Estimates for ideal, clean interfaces

surrogate r2SCAN+rVV10 gives Pmmn TaNi3(010) on P-3m1 Ni2In3(0001) a work of separation per unit area of 3.4 J/m^2. surrogate r2SCAN+rVV10 predicts that TiN(100) [Fm-3m] on a MnPd(001) [P4/mmm] substrate has a work of separation per unit area of 2.4 J/m^2. surrogate r2SCAN+rVV10 predicts that Pd4Se(100) [P-421c] on a HfW2(110) [Fd-3m] substrate has a work of separation per unit area of 5.3 J/m^2. surrogate r2SCAN+rVV10 predicts that NdPt2(111) [Fd-3m] on a SrCu2O2(100) [I41/amd] substrate (remark: this method failed a lab check: work of separation) has a work of separation per unit area of 2.2 J/m^2. surrogate r2SCAN+rVV10 gives Fm-3m Xe(100) on P6222 CrSi2(10-10) a work of separation per unit area of 0.3 J/m^2. surrogate r2SCAN+rVV10 gives LaTaO4(001) [P21/c] on a ZnS(110) [F-43m] substrate a work of separation per unit area of 0.9 J/m^2. surrogate r2SCAN+rVV10 gives HoTl(110) [Pm-3m] on a Ti2AlC(0001) [P63/mmc] substrate a work of separation per unit area of 3 J/m^2. surrogate r2SCAN+rVV10 gives Bi2O2Te(112) [I4/mmm] on a Sr3P2O8(01-12) [R-3m] substrate a work of separation per unit area of 1.2 J/m^2.